Crystal  Functional  Remark  ΔE_form [eV atom⁻¹]
amorphous Hf59La32Ti9 oxide  ML-r2SCAN+rVV10  a learned potential made the glass  -3.7
Ag46Ge7Te47 glass  ML-r2SCAN+rVV10  a learned potential made the glass  0.0
Al0.73La0.27O1.5 glass  ML-r2SCAN+rVV10  a learned potential made the glass  -3.4
non-crystalline Au39Ni55Sn6  ML-r2SCAN  a learned potential made the glass  0.1
non-crystalline Co9Hf73Si18  ML-r2SCAN  a learned potential made the glass  -0.3
PHfSiZrOxNy glass (P:Hf:Si:Zr = 31:30:20:19, O:N = 72:28)  ML-r2SCAN+rVV10  a learned potential made the glass  -2.6
amorphous Co57Al27P16  ML-r2SCAN  a learned potential made the glass  -0.3
non-crystalline Fe26Ge8Ni66  ML-r2SCAN  a learned potential made the glass  0.0